Output of a DFT surrogate for known or invented materials (not calculations)

## c-BN(001)–ReB2 interface
ML-r2SCAN with HSE06 band edges results
remark: this method failed a lab check
ΦBn: 2.91 eV

## CdS(0001)–VRh3 interface
ML-r2SCAN with HSE06 band edges results
remark: this method failed a lab check
ΦBn: 0.02 eV

## Ga2AsSb(001)–NbPtSi interface
ML-r2SCAN with HSE06 band edges results
remark: this method failed a lab check
ΦBn: 0.17 eV

## Zr on N-terminated diamond(111)
ML-r2SCAN with HSE06 band edges results
remark: this method failed a lab check
ΦBn: 3.46 eV

## Ge(110)–TiH2 interface
ML-r2SCAN with HSE06 band edges results
remark: this method failed a lab check
ΦBn: 0.48 eV

## Ge(110)–ScNiSi interface
ML-r2SCAN with HSE06 band edges results
remark: this method failed a lab check
ΦBn: 0.43 eV

## AlGaN2(10-10)–Y interface
ML-r2SCAN with HSE06 band edges results
remark: this method failed a lab check
ΦBn: 1.60 eV

## AlSb(001)–NbCr2 interface
ML-r2SCAN with HSE06 band edges results
remark: this method failed a lab check
ΦBn: 1.00 eV

## AlAs(110)–YSn3 interface
ML-r2SCAN with HSE06 band edges results
remark: this method failed a lab check
ΦBn: 0.88 eV

## diamond(100)–MgAg interface
ML-r2SCAN with HSE06 band edges results
remark: this method failed a lab check
ΦBn: 4.53 eV

## TaRu on GaP(110)
ML-r2SCAN with HSE06 band edges results
remark: this method failed a lab check
ΦBn: 1.18 eV

## H-terminated diamond(100)–SrSi interface
ML-r2SCAN with HSE06 band edges results
remark: this method failed a lab check
ΦBn: 2.90 eV

## AlGaSb2(110)–HfRh interface
ML-r2SCAN with HSE06 band edges results
remark: this method failed a lab check
ΦBn: 0.37 eV

## GaN(0001)–RhBi2 interface
ML-r2SCAN with HSE06 band edges results
remark: this method failed a lab check
ΦBn: 0.60 eV

## β-Ga2O3(100)–Ni2B interface
ML-r2SCAN with HSE06 band edges results
remark: this method failed a lab check
ΦBn: 0.35 eV

## F-terminated diamond(100)–TiGa3 interface
ML-r2SCAN with HSE06 band edges results
remark: this method failed a lab check
ΦBn: 1.10 eV

## diamond(111)–SrGe interface
ML-r2SCAN with HSE06 band edges results
remark: this method failed a lab check
ΦBn: 3.79 eV

## ZrSi2 on ZnO(0001)
ML-r2SCAN with HSE06 band edges results
remark: this method failed a lab check
ΦBn: -0.80 eV

## α-Ga2O3(0001)–VNi3 interface
ML-r2SCAN with HSE06 band edges results
remark: this method failed a lab check
ΦBn: 0.51 eV

## SiGe(100)–PdPb2 interface
ML-r2SCAN with HSE06 band edges results
remark: this method failed a lab check
ΦBn: 0.79 eV

## NbCr2 on GaAs(001)
ML-r2SCAN with HSE06 band edges results
remark: this method failed a lab check
ΦBn: 0.61 eV

## 6H-SiC(000-1)–CaSi interface
ML-r2SCAN with HSE06 band edges results
remark: this method failed a lab check
ΦBn: 2.17 eV

## Pd2Ge on GaN(000-1)
ML-r2SCAN with HSE06 band edges results
remark: this method failed a lab check
ΦBn: 2.19 eV

## GaAs(100)–LaRh3 interface
ML-r2SCAN with HSE06 band edges results
remark: this method failed a lab check
ΦBn: 0.50 eV